Values estimated by a neural network for materials that may not exist:

We ran ML-r2SCAN+rVV10 on the (011) surface of PbIn$_2$S$_4$ (Cccm) and found that its valence band maximum below the vacuum level is 6.46 eV.